Predictions of a model fitted to DFT for known or invented materials:

ML-r2SCAN+rVV10 run on 1L-ZrS2 on a VSe2 electrode finished: unrelaxed interfacial cleavage energy = 0.26 J/m2
ML-r2SCAN+rVV10 run on 1L-SnSe on a ZrSiSe electrode finished: unrelaxed interfacial cleavage energy = 0.38 J/m2
ML-r2SCAN+rVV10 run on 1L-MoSSe (S side down) on a VSe2 electrode finished: unrelaxed interfacial cleavage energy = 0.31 J/m2
ML-r2SCAN+rVV10 run on 1L-MoSSe (S side down) on an AuAl2 (111) electrode finished: unrelaxed interfacial cleavage energy = 0.76 J/m2
ML-r2SCAN+rVV10 run on 1L-GaSe on a Fe (110) electrode finished: unrelaxed interfacial cleavage energy = 1.07 J/m2
ML-r2SCAN+rVV10 run on 1L-Sb2Te3 on a Pd (100) electrode finished: unrelaxed interfacial cleavage energy = 2.36 J/m2
ML-r2SCAN+rVV10 run on 1L-arsenene on an Ag (111) electrode finished: unrelaxed interfacial cleavage energy = 0.83 J/m2
ML-r2SCAN+rVV10 run on monolayer GaS on graphite finished: unrelaxed interfacial cleavage energy = 0.28 J/m2
ML-r2SCAN+rVV10 run on 1L-MoTe2 on a Tl (0001) electrode finished: unrelaxed interfacial cleavage energy = 0.48 J/m2
ML-r2SCAN+rVV10 run on 1L-WS2 on a NiSi2 (110) electrode finished: unrelaxed interfacial cleavage energy = 0.36 J/m2
ML-r2SCAN+rVV10 run on monolayer SnSe on Nb2CS2 finished: unrelaxed interfacial cleavage energy = 0.43 J/m2
ML-r2SCAN+rVV10 run on 1L-PtSe2 on an Au (111) electrode finished: unrelaxed interfacial cleavage energy = 0.80 J/m2
ML-r2SCAN+rVV10 run on 1L-HfSe2 on a Pd (111) electrode finished: unrelaxed interfacial cleavage energy = 1.23 J/m2
ML-r2SCAN+rVV10 run on monolayer ZrSe2 on Ag(111) finished: unrelaxed interfacial cleavage energy = 0.84 J/m2
ML-r2SCAN+rVV10 run on 1L-h-BN on a Pt3Sn (111) electrode finished: unrelaxed interfacial cleavage energy = 0.42 J/m2
ML-r2SCAN+rVV10 run on 1L-SnS on a RhTe2 electrode finished: unrelaxed interfacial cleavage energy = 0.40 J/m2
ML-r2SCAN+rVV10 run on 1L-ZrNCl on a Pd (100) electrode finished: unrelaxed interfacial cleavage energy = 0.57 J/m2
ML-r2SCAN+rVV10 run on 1L-GeS on an Ag (110) electrode finished: unrelaxed interfacial cleavage energy = 0.88 J/m2
ML-r2SCAN+rVV10 run on 1L-h-BN on a TaC (100) electrode finished: unrelaxed interfacial cleavage energy = 0.42 J/m2
ML-r2SCAN+rVV10 run on 1L-InSe on a Pb (110) electrode finished: unrelaxed interfacial cleavage energy = 0.35 J/m2
ML-r2SCAN+rVV10 run on monolayer WSSe (Se side down) on TaC(100) finished: unrelaxed interfacial cleavage energy = 0.54 J/m2
ML-r2SCAN+rVV10 run on 1L-SnSe2 on a TiSe2 electrode finished: unrelaxed interfacial cleavage energy = 0.24 J/m2
ML-r2SCAN+rVV10 run on 1L-SnSe on a Ga (010) electrode finished: unrelaxed interfacial cleavage energy = 1.05 J/m2
ML-r2SCAN+rVV10 run on 1L-Bi2Te3 on an AuAl2 (111) electrode finished: unrelaxed interfacial cleavage energy = 0.73 J/m2